Sr4Co6F19 (C2)
functional: ML-HSE
predicted band gap: 3.41 eV

rhombohedral Sr6ZnRu2O12 (R3m, rhombohedral)
functional: ML-HSE
predicted band gap: 2.53 eV

K2ReOCl5 (P-1)
functional: ML-HSE
predicted band gap: 1.90 eV

monoclinic TiC3O8 (C2, monoclinic)
functional: ML-HSE
predicted band gap: 3.82 eV

triclinic CsRb3At2O (P-1, triclinic)
functional: ML-HSE
predicted band gap: 2.42 eV

tetragonal MgTiON (P4/mmm, tetragonal)
functional: ML-HSE
predicted band gap: 0.00 eV

monoclinic CP5O14 (C2, monoclinic)
functional: ML-HSE
predicted band gap: 4.17 eV

orthorhombic Ca5FeGeO8 (Immm, orthorhombic)
functional: ML-HSE
predicted band gap: 2.47 eV

FrAgThCl6 (Cc)
functional: ML-HSE
predicted band gap: 4.99 eV

tetragonal Ca7Cu8MgO16 (P-4m2, tetragonal)
functional: ML-HSE
predicted band gap: 2.51 eV

monoclinic Mg12Zn2Cd6Te3Se16 (P21, monoclinic)
functional: ML-GW (G0W0 from HSE06)
predicted band gap: 3.12 eV

tetragonal La3BiSb4O16 (P-4, tetragonal)
functional: ML-HSE
predicted band gap: 3.85 eV